Provenance: each value below was estimated by a machine-learned model emulating the named method, and none was calculated or measured. Some random noise has been added.

Within ML-predicted HSE06, the defect-defect binding energy for the nearest-neighbour pair of Sn on a host lattice site and Li on a host lattice site in Si (Fd-3m) (remark: all defects neutral) comes to about 0.6 eV.
Note that the ML-predicted r2SCAN+rVV10 relaxed separation work (lower of the values for leaving the impurity on the film or on the substrate) for RuAl(110) on Hf-ended orthorhombic perovskite-type SrHfO3(101) with S at a coverage of 0.55 ML trapped beneath the film (remark: this method failed a lab check: a work of adhesion's change between two substrates) is 0.6 J/m2.
The ML-predicted HSE06 result for the pair binding strength (energy by which the neutral pair lies below its separate neutral constituents) of the first-neighbour pair formed by the Sc_W substitutional defect and an interstitial O atom in bulk 2H-WS2 is 0.79 eV.
Note that the ML-predicted HSE06 neutral-state binding energy for an extra Na atom between lattice sites paired with one Zr atom in place of a host Sn atom at nearest-neighbour distance in SnO2 (P42/mnm) is 1.1 eV.
Method: ML-predicted HSE06; property: binding energy (neutral pair relative to its separate neutral parts, positive if bound); structure: the Cr_Si substitutional defect and the Li_Ge substitutional defect on neighbouring sites in SiGe (F-43m); value: 2.0 eV.
